Estimates, from a fitted model

ML-estimated resistivity [μΩ·cm]
Nd2Ni2GeC = 144
YTi4N3 = 58
AlFeRh2 = 18.8
ZrCB = 23.4
AlGaPd2 = 18.0
PrNiPO = 453
NbGe3 = 53
Ho2CuBi = 65
MnPtO2 = 10.3
ErRh2As2 = 62
BiNi3 = 47.8
CuZr2S4 = 272
Zr2Cr2PdRu = 114
Mn2.5Fe0.65Si0.5P0.35 = 211
CuPr2InGe2 = 84
Sn2Ge5Rh5 = 86
PdMnNb9Ge8 = 112
Ti2SiC = 25.9
HfAuGe = 99
PdIrO2 = 11.3
KBa3N = 182
V4Pd2O = 222
TbAgSi = 98
Ba3Pd23Ge11 (Fm-3m) = 79